Surrogate-model predictions for possibly hypothetical materials

According to ML-DFT (r2SCAN), In₅Cu₂Ca (space group Immm, #71) (remark: probably metallic, and in good metals electrons carry most of the heat) has a κ_min of 0.555 W/mK.

According to ML-DFT (r2SCAN), Lu₄CNF₂ (space group P2/m, #10) (remark: probably metallic, and in good metals electrons carry most of the heat) has a κ_min of 0.92 W/mK.

At the ML-DFT (r2SCAN) level, Mn₃Ge (space group Fm-3m, #225) (remark: probably metallic, and in good metals electrons carry most of the heat) shows a κ_min of 0.94 W/mK.

According to ML-DFT (r2SCAN), Sn₂In₇Mg₂₂Ge₂ (space group C2/m, #12) (remark: probably metallic, and in good metals electrons carry most of the heat) has a κ_min of 0.650 W/mK.